Machine-learning estimates, not calculations

At the surrogate r²SCAN+rVV10 level, P-3m1 Ta2C(01-11) on top of Ibam SiSe2(110) (remark: this method failed a lab check: work of separation) shows a work of separation of 1.2 J m-2.
According to surrogate r²SCAN+rVV10, P-31c Ti3O(0001) on R-3m Bi(01-15) has a work of separation of 2.2 J m-2.
According to surrogate r²SCAN+rVV10, Pm-3m TmAu(110) on I-42m NiSi3P4(102) (remark: this method failed a lab check: work of separation) has a work of separation of 2.3 J m-2.
At the surrogate r²SCAN+rVV10 level, Fm-3m Co(111) on top of P42/mnm TaO2(101) shows a work of separation of 2.8 J m-2.
At the surrogate r²SCAN+rVV10 level, I4/mmm TiAl3(112) on top of Pnma Sr2Si(001) (remark: this method failed a lab check: work of separation) shows a work of separation of 1.4 J m-2.
At the surrogate r²SCAN+rVV10 level, Pmmn Cu3Sn(021) on top of Pnma PtSi(101) shows a work of separation of 2.5 J m-2.
At the surrogate r²SCAN+rVV10 level, I41/a SrMoO4(001) on top of P41212 MgAs4(100) shows a work of separation of 0.4 J m-2.
At the surrogate r²SCAN+rVV10 level, P6/mmm ScB2(10-11) on top of Cmce KO(010) (remark: this method failed a lab check: work of separation) shows a work of separation of 2.6 J m-2.
At the surrogate r²SCAN+rVV10 level, P63mc MgTe(10-10) on top of P63/mmc Li3As(10-10) shows a work of separation of 0.7 J m-2.
According to surrogate r²SCAN+rVV10, P63mc GaN(11-20) on top of Pbcn MgNb2O6(100) has a work of separation of 1.5 J m-2.
At the surrogate r²SCAN+rVV10 level, R3m NiS(02-21) on top of I4/mmm SnF4(001) (remark: this method failed a lab check: work of separation) shows a work of separation of 0.2 J m-2.
According to surrogate r²SCAN+rVV10, Imm2 Cu2SnTe3(010) on top of Pm-3m MgPd(100) has a work of separation of 1.7 J m-2.